formula & space group & theory & result \\
\hline
tetragonal ordered La₅Si₀.₅Ge₀.₅S₅ & P4̄ & ML-r2SCAN+rVV10 & unscreened plasma energy of free electrons 3.12 eV \\
monoclinic KSeH & P2₁/m & ML-r2SCAN+rVV10 and r2SCAN & total infrared intensity 281 km/mol \\
hexagonal NaGeP & P6₃mc & ML-r2SCAN+rVV10 and r2SCAN & largest shear thickness coupling k2 1.6 % \\
orthorhombic SnGa₆Zn & Amm2 & ML-DFT-r2SCAN & lowest plasmon 13.6 eV \\
triclinic Ge₁₁H₁₃N₅O₆ & P1̄ & ML-r2SCAN + spin-orbit coupling & valence spin splitting 0.00 meV \\
hexagonal BiHgKBr₆ & P6₃mc & ML-r2SCAN+rVV10 & predicted least direct gap with spin-orbit coupling 2.47 eV \\
cubic CuMgSrTe & F4̄3m & ML-DFT-r2SCAN & mean interband ε2 from 800 to 2500 nm 9.0 \\
orthorhombic Zn₃Hf & Cmcm & ML-DFT-r2SCAN & permittivity at 633 nm (ε1) -1.2 \\